Machine-learning estimates, not calculations

ML-predicted DFT-HSE06 gives Ga on Si's site next to interstitial vanadium (V, which isn't a vacancy) in diamond cubic Si (Fd-3m) a binding energy (positive if they attract) (Ga_Si(-1) + vanadium_i(+2) → Ga_Si–vanadium_i(+1)) of 1.1 eV.
ML-estimated HSE06 gives the S_O-Zn_In pair in bixbyite In2O3 a binding energy (positive if they attract) (S_O(+4) + Zn_In(-1) → S_O–Zn_In(+3)) of 2.93 eV.
surrogate HSE06 predicts that Re migration by the interstitial mechanism in YOF (R-3m) (rhombohedral, charge +2) has a migration barrier of 1.8 eV.
ML-HSE06 predicts that the 1NN complex of substitutional F on the O site with an extra Fe atom between lattice sites in monoclinic HfO2 (P21/c) (remark: shallow levels aren't counted) has a transition level above valence band (+4/+3) of 1.59 eV.
surrogate DFT-HSE06 gives the complex formed by an interstitial H atom and an interstitial vanadium atom in 2H-tungsten diselenide (remark: shallow levels aren't counted) a trap level Et − Ev (+/2+) of 0.59 eV.
ML-predicted HSE06 gives Bi on Ge's site next to interstitial C in germanium an energy released by the reaction Bi_Ge(+1) + C_i(-1) → Bi_Ge–C_i(0) of 0.61 eV.
ML-HSE06 predicts that N occupying one O site paired with substitutional Si on the O site at nearest-neighbour distance in θ-Al2O3 (remark: shallow levels aren't counted) has a transition level above valence band (+1/0) of 3.57 eV.
estimated HSE06 gives an interstitial K atom and the O interstitial side by side in hexagonal La2O3 a reaction energy gain for K_i(+1) + O_i(0) → K_i–O_i(+1) of 0.13 eV.
surrogate HSE06 gives the 1NN complex of the Ti-on-Ga substitution with a single Sn atom replacing Ga in hexagonal GaN a binding energy evaluated at the valence band's top of -0.42 eV.
ML-predicted HSE06 gives In on the C sublattice in the first coordination shell of substitutional S on the C site in 4H-SiC a binding energy at E_F = mid-gap of 0.89 eV.
ML-predicted HSE06 predicts that a nearest-neighbor pair of an Y_Cd substitution and substitutional Si on the Cd sublattice in zinc-blende CdTe has a binding energy associated with Si_Cd(+2) + Y_Cd(+1) → Si_Cd–Y_Cd(+3) of -0.43 eV.
estimated HSE06 gives a K atom occupying a Zn site next to substitutional Mg on the Zn sublattice in zinc-blende ZnS a defect-pair binding energy for K_Zn(-1) + Mg_Zn(0) → K_Zn–Mg_Zn(-1) of 0.01 eV.
surrogate HSE06 gives the Ge_C-V_C pair in C (Fd-3m) a binding energy for Ge_C(0) + v_C(0) → Ge_C–v_C(0) of 6.32 eV.
estimated HSE06 gives lanthanum in place of one cerium atom beside carbon at an oxygen site in ceria (CeO2) (Fm-3m) a binding energy for C_O(-2) + La_Ce(-1) → C_O–La_Ce(-3) of -0.25 eV.
surrogate r2SCAN predicts that the +4 state of interstitial Hf in YF3 (orthorhombic) has a migration barrier of 2.33 eV.
ML-estimated HSE06 predicts that the C_Se-Li_Zn complex in zinc-blende ZnSe (remark: shallow levels aren't counted) has a -1/-2 level below the conduction band minimum of 1.22 eV.
ML-predicted HSE06 gives the Mg_B-Y_B pair in h-BN a binding energy for E_F pinned at the valence band's top of 1.17 eV.
surrogate HSE06 gives a nearest-neighbor pair of niobium replacing an indium atom and arsenic in place of one indium atom in zinc-blende InP (F-43m) a charge-neutral pair binding energy of 0.32 eV.
ML-predicted r2SCAN predicts that mobile interstitial W [0] in Cu2O (cuprite) has a migration energy of 0.85 eV.
ML-estimated HSE06 gives a complex of Ge on the Si sublattice and an empty Zr lattice site at nearest-neighbour separation in ZrSiO4 (I41/amd) a pair binding energy at total charge -2 of 0.22 eV.
ML-estimated HSE06 gives the V_N defect directly beside the N monovacancy in wurtzite AlN a fixed-charge binding energy (q = +1) of 0.53 eV.
estimated HSE06 predicts that the nearest-neighbour pair of a single O interstitial and Cu substituting for Zr in monoclinic ZrO2 has an energy lowering upon pairing, Cu_Zr(-2) + O_i(0) → Cu_Zr–O_i(-2) of 0.75 eV.
estimated HSE06 predicts that Se replacing a S atom beside an Al atom occupying a Mo site in molybdenite (MoS2) (P63/mmc) has a binding energy (positive if they attract) (Al_Mo(-2) + Se_S(0) → Al_Mo–Se_S(-2)) of 0.03 eV.
ML-estimated HSE06 gives Ba in place of one Si atom next to interstitial Cu in α-quartz SiO2 a reaction energy gain for Ba_Si(-2) + Cu_i(-1) → Ba_Si–Cu_i(-3) of -0.18 eV.